Estimates, from a fitted model

For each compound: ML-estimated Debye temperature θ_D [kelvin]; ML-estimated formation enthalpy [eV/atom]; ML-estimated melting point [kelvin]
NaSrF3 = 390, -3.70, 1300
Mg0.96Pb0.04 = 350, -0.02, 830
Cr1.2Sr0.8As = 270, -0.67, 1600
CeMg2Cu = 250, -0.16, 900
Sm6Bi6B5H7S18 = 220, -0.99, 1000
YNi2O2C = 440, -1.53, 1600
CuIr2Te3.89O0.11 = 160, -0.27, 1200
CuPbSe2 = 160, -0.32, 900